# Surrogate-model predictions

* tetragonal ordered Hf₀.₃₇₅Zr₁.₁₂₅Ti₀.₅Zn (P4mm): ML-r2SCAN shear modulus 51 GPa